Surrogate-model predictions for known or invented materials (not calculations)

At the ML-HSE06 with spin–orbit coupling level, In0.5625Ga0.4375As0.0625P0.9375/AlAs0.8125Sb0.1875 on AlP(001) (remark: this method failed a lab check) shows a conduction band discontinuity ΔE$_c$ (positive if higher in the second layer) of -0.4 eV.
According to ML-r²SCAN, the crystalline PtTa/SiO$_2$ interface (remark: a learned potential made the glass; this method failed a lab check) has a gate electrode EWF of 4.4 eV.
At the ML-r²SCAN level, Na$_4$B$_2$O$_5$ (space group C2/c) shows an ion-clamped dielectric constant (r²SCAN) of 2.3.
According to ML-r²SCAN, the (103) surface plane of IrZn$_2$ (space group I4/mmm) has an E$_{vac}$ − E$_F$ of 4.8 eV.